Within ML-r²SCAN+rVV10, Pbcn W2C(101) on Fm-3m BaS(100) is found to have a shortest distance across of 2.46 Å.
cubic Rb₃AuO (110)/orthorhombic BeSiN₂ (010) was studied in ML-r²SCAN+rVV10, where its shortest distance across equals 2.49 Å.